Machine-learning estimates, not calculations

Formula; Functional; Remark; Work of separation [J/m²]
I4/mmm NbGa3(001) on P4/nmm TaMoN(001); surrogate r²SCAN+rVV10; -; 1.97
Fm-3m CaSe(100) on F-43m GaSb(100); surrogate r²SCAN+rVV10; -; 0.69
Cu (110) [Fm-3m]/SrZrN2 (10-14) [R-3m]; surrogate r²SCAN+rVV10; this method failed a lab check: work of separation; 1.99
CaO2H2 (0001) [P-3m1]/GdVO4 (100) [I4_1/amd]; surrogate r²SCAN+rVV10; -; 0.52
P4/mbm YB4(110) on Fm-3m Pt(100); surrogate r²SCAN+rVV10; -; 4.76
FePt (100) [P4/mmm]/Cu (111) [Fm-3m]; surrogate r²SCAN+rVV10; -; 3.44
SrHg (111) [Pm-3m]/Pd2Ge (11-21) [P-62m]; surrogate r²SCAN+rVV10; -; 1.91
HfTe5 (010) [Cmcm]/Pt2Te3 (0001) [R-3m]; surrogate r²SCAN+rVV10; -; 0.26
interface between Os (0001) and NaTaO3 (010); surrogate r²SCAN+rVV10; this method failed a lab check: a work of adhesion's change between two substrates; 0.95
YI3 (0001) [R-3]/Sb2Te3 (0001) [R-3m]; surrogate r²SCAN+rVV10; -; 0.23
LiPb (11-20) [R-3m]/TiO (201) [C2/m]; surrogate r²SCAN+rVV10; -; 1.52
Ca (110) [Fm-3m]/SiO2 (10-10) [P3_221]; surrogate r²SCAN+rVV10; this method failed a lab check: work of separation; 3.32
Nb5B6 (010) [Cmmm]/Na2Se (110) [Fm-3m]; surrogate r²SCAN+rVV10; this method failed a lab check: work of separation; 1.22
P63/mmc Ru(0001) on R-3m Bi3Se4(0001); surrogate r²SCAN+rVV10; -; 2.35
MoB (001) [I4_1/amd]/Ni3Si (100) [Pm-3m]; surrogate r²SCAN+rVV10; -; 5.65
Au(111) on RuSi(110) (caesium chloride structure); surrogate r²SCAN+rVV10; this method has passed no lab check, and failed one on pairs that react; 2.43
VNi3 (101) [I4/mmm]/Co (10-10) [P6_3/mmc]; surrogate r²SCAN+rVV10; -; 5.56
HfB2 (10-11) [P6/mmm]/YbIn (110) [Pm-3m]; surrogate r²SCAN+rVV10; -; 2.47
Fm-3m Ba2MgWO6(100) on F-43m GaP(110); surrogate r²SCAN+rVV10; -; 0.82
CdF2 (110) [Fm-3m]/Ge2ON2 (110) [Cmc2_1]; surrogate r²SCAN+rVV10; -; 1.43
HfS3 (001) [P2_1/m]/ZnO2H2 (001) [P2_12_12_1]; surrogate r²SCAN+rVV10; -; 0.25
Ar (100) [Fm-3m]/BaF2 (111) [Fm-3m]; surrogate r²SCAN+rVV10; -; 0.1
ZnGeN2 (010) [Pna2_1]/ZnSnF6 (01-12) [R-3]; surrogate r²SCAN+rVV10; -; 1.13
P4/mmm CoPt(001) on Fm-3m SnTe(100); surrogate r²SCAN+rVV10; this method failed a lab check: work of separation; 2.5